Output of a DFT surrogate for materials that may not exist (not calculations).

ML-DFT-r2SCAN run on AlAs7CTe6 in Pnma finished: elastic tensor component C66 = 13.5 GPa